Neural-network predictions for possibly hypothetical materials (not first-principles results)

We ran ML-r2SCAN+rVV10 with HSE06 band edges on P63mc GaN(0001)A on C2/m CuNbO3(111) and found that its valence offset (film less substrate) is -0.9 eV.
When the iron mercury sulfide Fe12HgS6 in R-3, No. 148 is calculated with ML-hybrid DFT (HSE06), the predicted band gap is 0.0 eV.
When Ta2Si in Immm is calculated with ML-DFT (r2SCAN), the formation energy is -0.5 eV/atom.
When Pb(111) on KCl(001) (rock salt structure) is calculated with ML-r2SCAN+rVV10 with HSE06 band edges, the electron barrier is 2.9 eV.
We ran ML-DFT (r2SCAN) on the radium niobium oxide Ra2NbO5 in Pnma, No. 62 (remark: without LO-TO splitting) and found that its highest zone-center phonon frequency is 792 cm-1.
When GaAs1−xSbx (x = 0.6875)/In0.1875Al0.8125As0.375Sb0.625, pseudomorphic on In0.75Al0.25As(110) is calculated with ML-HSE06 with spin–orbit coupling (remark: this method failed a lab check), the hole barrier from the first layer into the second is 0.4 eV.
When Br8 Cd1 Li2 Mg1 Na2 in Imma, No. 74 is calculated with ML-r2SCAN+rVV10, the mean electron effective mass is 0.4 m_e.
We ran ML-DFT (r2SCAN) on IrRh47Ge6 in P1 and found that its formation energy is -0.1 eV/atom.
We ran ML-DFT (r2SCAN) on the calcium manganese beryllium arsenide CaMnBeAs2 in P3m1, No. 156 (remark: without LO-TO splitting) and found that its highest zone-center phonon frequency is 429 cm-1.
We ran ML-hybrid DFT (HSE06) on Bi-site C in Bi6 Ca1 Cs2 O11 Se4 in C2/c, No. 15 (remark: further charges may be stable) and found that its transition level above valence band (0/-1) is 1.2 eV.
We ran ML-r2SCAN+rVV10 on GeAsTe3 in R-3 (temperature: 300) and found that its mean lattice thermal conductivity with one isotope of each element at 300 K by the Boltzmann equation in r2SCAN is 1.3 W/(m K).
We ran ML-hybrid DFT (HSE06) on Ba3 O24 Rh3 S2 Sb4 in P-1, No. 2 and found that its predicted band gap is 0.9 eV.
When the barium radium scandium oxide Ba3RaSc4O10 in P-3m1, No. 164 is calculated with ML-DFT (r2SCAN), the mean electron effective mass is 1.0 m_e.
We ran ML-r2SCAN with hybrid band edges on a Ta0.8Zr0.2O2.4/MoS2 monolayer gate stack (remark: a learned potential made the glass; this method failed a lab check) and found that its electron barrier is 1.2 eV.
When H6 K2 N3 Na1 in P42/m, No. 84 is calculated with ML-hybrid DFT (HSE06), the electronic permittivity is 2.5.
We ran ML-DFT (r2SCAN) on KHSeO3 in P-1 and found that its formation energy is -1.3 eV/atom.
When BiI3(0001) (R-3)/Ag2SiO3(001) (P212121) is calculated with ML-r2SCAN+rVV10 with HSE06 band edges, the valence offset (film less substrate) is -1.1 eV.
When Pt(100) (Fm-3m)/Cs2SnCl6(111) (Fm-3m) is calculated with ML-r2SCAN+rVV10 (remark: this method failed a lab check), the work of separation is 0.5 J/m².
We ran ML-HSE06 with spin–orbit coupling on AlxGa1−xN (x = 0.0625)/ZnO, pseudomorphic on Cd0.0625Zn0.9375O(0001) (remark: this method failed a lab check) and found that its hole barrier from the first layer into the second is 0.0 eV.
When the yttrium tungsten nitride Y2WN4 in Pc, No. 7 is calculated with ML-DFT (r2SCAN), the electronic permittivity is 6.8.
We ran an ML model of a dielectric-dependent hybrid with spin–orbit coupling on SrxPb1−xHfO3 (x = 0.5)/BaHfxGe1−xO3 (x = 0.75), pseudomorphic on LaAl0.25Sc0.75O3(001) (remark: this method failed a lab check) and found that its hole barrier from the first layer into the second is 1.2 eV.
We ran ML-DFT (r2SCAN) on the (100) face of Y3Mg4Sn3Ru intermetallic in Immm, No. 71 and found that its work function is 3.8 eV.
When C12H26N2O10 in P-1 (at 300 K) is calculated with ML-DFT (r2SCAN), the isotopically pure lattice thermal conductivity is 1.7 W/(m K).
We ran ML-r2SCAN+rVV10 on WSi2(101) (I4/mmm)/Nd2O2Se(01-11) (P-3m1) (remark: this method failed a lab check) and found that its work of separation is 1.1 J/m².